Estimates, from a fitted model

Columns: ML-estimated hardness [GPa]; ML-estimated formation energy [eV/atom]; ML-estimated thermal conductivity [W/(m K)]; ML-estimated bulk modulus [GPa]
Mg₀.₉₆Fe₀.₀₄SiN₂Yb₀.₀₂O₀.₀₃ | 17 -1.41 16.0 180
cerium monocarbide | 6.7 -0.47 10.6 88
SbAuSe | 2.6 -0.14 1.22 38.1
Fe₃Te₆Pt₂₀ | 2.7 -0.18 5.9 167
Hf₀.₃₅Ta₀.₆₅B₂ | 22 -0.81 72 296
Mo₀.₆Ti₀.₄C₀.₉₁ | 22 -0.53 33.4 300
NdO₄ | 3.7 -1.97 2.21 83
Ni0.9Co0.1 | 1.6 -0.03 127 191